Q: What does ML-r2SCAN give for Fe14Ni3Pd8Au3 intermetallic (P4/mmm)?
A: The formation enthalpy is -0.07 eV atom⁻¹.

Task: estimate the ML-r2SCAN+rVV10 result for the thallium mercury sulfide Tl2HgS2 (I4/mmm).
Answer: formation enthalpy -0.28 eV atom⁻¹

Q: What does ML-r2SCAN+rVV10 give for Ti2NiPdGe2 (Pm)?
A: The formation enthalpy is -0.71 eV atom⁻¹.

Q: What does ML-r2SCAN give for PrNiRh intermetallic (Imma)?
A: The formation enthalpy is -0.50 eV atom⁻¹.

Q: What does ML-r2SCAN+rVV10 give for Gd(NO3)(OH)2 (P21)?
A: The formation enthalpy is -1.69 eV atom⁻¹.

Q: What does ML-r2SCAN give for Pt2Ta5W2 intermetallic (P-1)?
A: The formation enthalpy is -0.32 eV atom⁻¹.

Task: estimate the ML-r2SCAN result for the francium calcium magnesium bromide Fr2CaMg3Br12 (R-3m).
Answer: formation enthalpy -1.66 eV atom⁻¹

Q: What does ML-r2SCAN+rVV10 give for ordered Hg0.75Zn0.25Te (I-42m)?
A: The formation enthalpy is -0.25 eV atom⁻¹.

Task: estimate the ML-r2SCAN+rVV10 result for Ta5Sn5Te6S4 (P-6m2).
Answer: formation enthalpy -0.56 eV atom⁻¹

Q: What does ML-r2SCAN+rVV10 give for K2LiIrBr3Cl3 (I4/m)?
A: The formation enthalpy is -1.49 eV atom⁻¹.

Q: What does ML-r2SCAN give for Tl2Sb2O(VO4)2 (P21/c)?
A: The formation enthalpy is -1.87 eV atom⁻¹.

Q: What does ML-r2SCAN give for the lanthanum tantalum vanadium nitride La2TaVN5 (Cmc21)?
A: The formation enthalpy is -1.48 eV atom⁻¹.

Q: What does ML-r2SCAN give for the calcium manganese fluoride CaMnF6 (C2/c)?
A: The formation enthalpy is -3.27 eV atom⁻¹.

Task: estimate the ML-r2SCAN result for Mg5Bi9 intermetallic (Cm).
Answer: formation enthalpy -0.08 eV atom⁻¹

Task: estimate the ML-r2SCAN+rVV10 result for C11H15P3O6S (P21).
Answer: formation enthalpy -0.50 eV atom⁻¹

Q: What does ML-r2SCAN give for CaYAsS (Pmmn)?
A: The formation enthalpy is -2.08 eV atom⁻¹.

Q: What does ML-r2SCAN give for Pt4GaSn (P4/mmm)?
A: The formation enthalpy is -0.48 eV atom⁻¹.

Task: estimate the ML-r2SCAN result for SnNi3In2 intermetallic (Cmc21).
Answer: formation enthalpy -0.17 eV atom⁻¹

Q: What does ML-r2SCAN+rVV10 give for the cesium rubidium sodium arsenide CsRbNa4As2 (Pmmn)?
A: The formation enthalpy is -0.51 eV atom⁻¹.

Q: What does ML-r2SCAN give for HfZrAl6 (P4/mmm)?
A: The formation enthalpy is -0.48 eV atom⁻¹.

Task: estimate the ML-r2SCAN+U result for Tl2Ni2TeO6 (C2/m).
Answer: formation enthalpy -1.12 eV atom⁻¹

Task: estimate the ML-r2SCAN result for Zr3Ta8C3N (R-3m).
Answer: formation enthalpy -0.63 eV atom⁻¹

Q: What does ML-r2SCAN give for AsHfRuGa (P4mm)?
A: The formation enthalpy is -0.58 eV atom⁻¹.

Q: What does ML-r2SCAN+rVV10 give for the beryllium gallium tin carbide BeGa2Sn2C4 (P3m1)?
A: The formation enthalpy is 0.19 eV atom⁻¹.

Task: estimate the ML-r2SCAN result for the calcium lithium oxide CaLiO (Cmcm).
Answer: formation enthalpy -2.06 eV atom⁻¹

Task: estimate the ML-r2SCAN result for CeNiTeSe2 (C2/m).
Answer: formation enthalpy -1.12 eV atom⁻¹

Task: estimate the ML-r2SCAN result for BaMgAuSn2 (R-3m).
Answer: formation enthalpy -0.59 eV atom⁻¹

Q: What does ML-r2SCAN+rVV10 give for Ni3VSn3 intermetallic (Cc)?
A: The formation enthalpy is -0.16 eV atom⁻¹.

Task: estimate the ML-r2SCAN result for the scandium hafnium oxide ScHf2O3 (P-62m).
Answer: formation enthalpy -2.91 eV atom⁻¹

Q: What does ML-r2SCAN+rVV10 give for BaAl2SiN4 (I-42m)?
A: The formation enthalpy is -1.34 eV atom⁻¹.

Q: What does ML-r2SCAN give for the barium rhodium copper hydride BaRhCuH6 (F-43m)?
A: The formation enthalpy is -0.32 eV atom⁻¹.

Q: What does ML-r2SCAN give for Ac4In3Ge9Pt2 (P-3)?
A: The formation enthalpy is -0.67 eV atom⁻¹.